Estimated by a model fitted to DFT

Calculations on a Lu substitutional on Hf adjacent to Be in an interstitial position in HfO<sub>2</sub> in Pca2<sub>1</sub> with surrogate DFT-HSE06 yield a pair binding energy (Lu<sub>Hf</sub> (q = -1) + Be<sub>i</sub> (q = 0) → (Lu<sub>Hf</sub>-Be<sub>i</sub>) (q = -1), positive means attraction) of 0.18 eV.
With estimated DFT-HSE06, we obtain for a B substitutional on Hf adjacent to a Fe substitutional on Hf in HfZrO<sub>4</sub> in Pc (long-range-ordered alloy) a pair binding energy (B<sub>Hf</sub> (q = +2) + Fe<sub>Hf</sub> (q = +1) → (B<sub>Hf</sub>-Fe<sub>Hf</sub>) (q = +3), positive means attraction) of 0.34 eV.
With surrogate DFT-HSE06, we obtain for antisite C on the Si sublattice adjacent to a Ga substitutional on C in 4H-SiC a pair binding energy (neutral pair from neutral constituents, positive means attraction) of 1.89 eV.
Calculations on a Zn substitutional on Al adjacent to Mn in an interstitial position in wurtzite AlN with ML-DFT-HSE06 (remark: shallow levels aren't counted) yield an E<sub>c</sub> − ε(+2/+1) of 4.4 eV.
Calculations on Co migration by the interstitial mechanism in In2O3 in Ia-3 (bixbyite, charge 0) with surrogate DFT-r2SCAN yield a migration barrier of 0.61 eV.
Calculations on a Zn substitutional on W adjacent to H in an interstitial position in 2H-WSe<sub>2</sub> with ML-DFT-HSE06 (remark: shallow levels aren't counted) yield an ε(0/-1) − E<sub>v</sub> of 0.22 eV.
Calculations on a Ta substitutional on Al adjacent to H in an interstitial position in α-Al<sub>2</sub>O<sub>3</sub> in R-3c with ML-predicted DFT-HSE06 yield a pair binding energy (Ta<sub>Al</sub> (q = -1) + H<sub>i</sub> (q = -1) → (Ta<sub>Al</sub>-H<sub>i</sub>) (q = -2), positive means attraction) of 1.03 eV.
With ML-DFT-HSE06, we obtain for a Ti substitutional on B adjacent to Cl in an interstitial position in hexagonal BN a pair binding energy (Fermi level at the valence band maximum, positive means attraction) of -0.26 eV.
Calculations on Ag on C's site next to N on C's site in C in Fd-3m with surrogate DFT-HSE06 yield a pair binding energy (Fermi level at the conduction band minimum, positive means attraction) of 3.02 eV.
Calculations on Lu on Zn's site next to Sr on Zn's site in wurtzite ZnO in P63mc with surrogate DFT-HSE06 yield a pair binding energy (neutral pair from neutral constituents, positive means attraction) of 0.01 eV.
Calculations on a B substitutional on Ga adjacent to a Sn substitutional on Ga in beta-Ga<sub>2</sub>O<sub>3</sub> in C2/m with ML-predicted DFT-HSE06 (remark: shallow levels aren't counted) yield an ε(+2/+1) − E<sub>v</sub> of 0.24 eV.
With surrogate DFT-HSE06, we obtain for a Mo substitutional on Si adjacent to a P substitutional on Si in hafnon (HfSiO<sub>4</sub>) (remark: shallow levels aren't counted) an ε(-1/-2) − E<sub>v</sub> of 5.94 eV.
Calculations on a Hf substitutional on Be adjacent to an O vacancy defect in alpha-BeO with estimated DFT-HSE06 yield a pair binding energy (Hf<sub>Be</sub> (q = +1) + v<sub>O</sub> (q = 0) → (Hf<sub>Be</sub>-v<sub>O</sub>) (q = +1), positive means attraction) of 3.35 eV.
Calculations on a C substitutional on N adjacent to a Hf substitutional on Ga in wurtzite GaN in P6<sub>3</sub>mc with ML-DFT-HSE06 yield a pair binding energy (C<sub>N</sub> (q = -1) + Hf<sub>Ga</sub> (q = +1) → (C<sub>N</sub>-Hf<sub>Ga</sub>) (q = 0), positive means attraction) of 0.5 eV.
With ML-predicted DFT-HSE06, we obtain for Ge on Ga's site next to interstitial Co in zinc-blende GaAs in F-43m (remark: shallow levels aren't counted) an E<sub>c</sub> − ε(+2/0) of 0.12 eV.
With ML-predicted DFT-HSE06, we obtain for an Al substitutional on Zr adjacent to a Cd substitutional on Zr in baddeleyite (ZrO<sub>2</sub>) a pair binding energy (Al<sub>Zr</sub> (q = -1) + Cd<sub>Zr</sub> (q = 0) → (Al<sub>Zr</sub>-Cd<sub>Zr</sub>) (q = -1), positive means attraction) of 1.16 eV.